Values estimated by a neural network for real and hypothetical materials (not calculations).

When Ag$_2$AuY$_5$ (space group I4/mcm, #140) is calculated with ML-DFT (r2SCAN), the states at the Fermi level is 1.01 per eV per atom.
We ran ML-DFT (r2SCAN) on Cu$_2$Ga$_3$Hf$_3$ (space group P-62m, #189) and found that its Poisson ratio is 0.299.